Estimates from a network trained on simulations for possibly hypothetical materials (not simulated directly).

Calculations on NbAs(103) grown on In3C(010) [Pnma] with ML-r²SCAN+rVV10 (remark: this method failed a lab check) yield a work of separation of 1.21 J/m².
With ML-r²SCAN+rVV10, we obtain for Zn2V2O7(110) grown on BeO(10-10) (remark: this method failed a lab check) a work of separation of 1.04 J/m².